{"compound": "Fm-3m Pt(100) on F-43m AgI(110)", "method": "ML-r2SCAN+rVV10 with HSE06 band edges", "remark": "this method failed a lab check", "Schottky barrier height for electrons [eV]": 1.01}
{"compound": "Hf2Al2Pt4B", "space_group": "I4/mmm", "system": "(110) surface", "method": "ML-r2SCAN", "surface energy σ [J/m2]": 1.52}
{"compound": "Ba2CrKO9Ta2", "space_group": "P-3m1", "system": "(0001)-oriented surface", "method": "ML-r2SCAN", "surface energy σ [J/m2]": 1.11}
{"compound": "O-terminated diamond(001) covered by BaGe6", "method": "ML-r2SCAN with HSE06 band edges", "remark": "this method failed a lab check", "Schottky barrier height for electrons [eV]": 3.42}